SrSe4Br6 (P-1), (001) surface / ML-r2SCAN+rVV10 / ionization energy 6.54 eV
tetragonal ZrGeO4(001)/cubic BaS(100) interface / ML-r2SCAN+rVV10 with HSE06 band edges / valence offset (film less substrate) -2.66 eV
In0.3125Al0.6875As0.5625P0.4375/In0.6875Ga0.3125As0.1875P0.8125 heterojunction grown on AlAs0.25P0.75(001) / ML-HSE06 with spin–orbit coupling (remark: this method failed a lab check) / hole barrier from the first layer into the second -0.24 eV
NaBaAgSiO4 (P-42c) / ML-hybrid DFT (HSE06) / electronic permittivity 3.21
Yb2Ga4Fe6Ni5Pd (No. 47) / ML-DFT (r2SCAN) / shear modulus 59 GPa
Ir(111) on In2O3(11−20) (corundum structure) / ML-r2SCAN+rVV10 with HSE06 band edges / electron barrier -0.07 eV
Hf6Zr2ZnCo9Sn3Ir3 (No. 71) / ML-DFT (r2SCAN) / shear modulus 91 GPa
Si3B3O9N (No. 188) / ML-DFT (r2SCAN) / shear modulus 44.4 GPa
MgS0.3125Se0.6875/In0.875Ga0.125As0.3125P0.6875 heterojunction grown on InP(001) / ML-HSE06 with spin–orbit coupling (remark: this method failed a lab check) / electron barrier from the first layer into the second -0.94 eV
Lu2GeO4Se (No. 166) / ML-DD-r2SCANH with spin-orbit coupling / estimated band gap 3.48 eV
monoclinic Bi2O3(010) on a monoclinic ScTaO4(010) substrate / ML-r2SCAN+rVV10 (remark: this method failed a lab check) / work of separation 0.74 J/m²
iron-niobium-boron glass (71 at.% Fe, 14 at.% Nb and 15 at.% B) / ML-DFT (r2SCAN) (remark: a learned potential made the glass) / formation energy 0.07 eV/atom
InAs/In0.3125Al0.25Ga0.4375As heterojunction grown on InP(001) / ML-HSE06 with spin–orbit coupling (remark: this method failed a lab check) / electron barrier from the first layer into the second 0.49 eV
CaNi5 (Imma), (101) surface / ML-DFT (r2SCAN) / work function 3.57 eV
In0.25Ga0.75As0.25Sb0.75/InAs heterojunction grown on InAs(110) / ML-HSE06 with spin–orbit coupling (remark: this method failed a lab check) / hole barrier from the first layer into the second 0.53 eV
Ca3SnSe4 (No. 12), Ca vacancy (V_{Ca}) diffusion, ion charge: 2, path: the easiest / ML-HSE06 on a learned potential's paths / migration barrier 1.28 eV
Mo6VPt (Pmn21) / ML-DFT (r2SCAN) / estimated band gap 0.00 eV
Fr2RbInF6 (No. 225) / ML-DFT (r2SCAN) / electron effective mass 0.46 electron masses
monolayer MoS2 on AuIn2(111) / ML-r2SCAN+rVV10 with HSE06 band edges (remark: this method failed a lab check) / electron barrier 0.42 eV
InGaP2(110) contacted by TiNi2Ga / ML-r2SCAN with HSE06 band edges (remark: this method failed a lab check) / electron barrier 0.67 eV
RhInSb2 (P21/c) / ML-r2SCAN, from the Fermi surface / mean plasma frequency 2.67 eV
ScNbO4 (No. 30), substitutional Zr impurity at the Sc site / ML-r2SCAN with HSE06 band edges (remark: further charges may be stable) / transition level above valence band (+1/0) 4.19 eV
Y6CoPd2(102) surface (No. 14) / ML-DFT (r2SCAN) / adsorption energy of N by r2SCAN -2.96 eV
CaSnO3/LaAl0.5Sc0.5O3 on SrTiO3(001) / an ML model of a dielectric-dependent hybrid with spin–orbit coupling (remark: this method failed a lab check) / hole barrier from the first layer into the second -0.76 eV
zirconium-germanium-arsenic glass (86 at.% Zr, 5 at.% Ge and 9 at.% As) / ML-r2SCAN+rVV10 (remark: a learned potential made the glass) / formation energy -0.27 eV/atom
Ni with S in solid solution (650 K) / ML-DFT (r2SCAN) / free energy of segregation to grain boundaries -1.23 eV
MnNi7 (I4/mmm) / ML-DFT (r2SCAN) / plasma frequency 5.95 eV
WNiSn2 (No. 194), paired Ni-on-W and W-on-Ni antisites, charge: 0 / ML-DFT (r2SCAN) / energy to exchange two nearby atoms 1.55 eV
Si0.34375Ge0.65625/Ge0.875Sn0.125 heterojunction grown on In0.25Ga0.75As(110) / ML-HSE06 with spin–orbit coupling (remark: this method failed a lab check) / electron barrier from the first layer into the second -0.03 eV
GeW2O6 (No. 36) / ML-r2SCAN+U and HSE06 / electronic permittivity 6.75
YSc3U2O12 (No. 4) / ML-DFT (r2SCAN) / electron effective mass 23.8 electron masses
cubic Ge(111) covered by cubic ScNi2(100) / ML-r2SCAN+rVV10 with HSE06 band edges (remark: this method failed a lab check) / electron barrier 0.52 eV